Machine-learning estimates for materials that may not exist (not simulated directly):

[ML-r2SCAN] orthorhombic Bi2Se2S (Pnma): volume per atom = 28.1 Å³/atom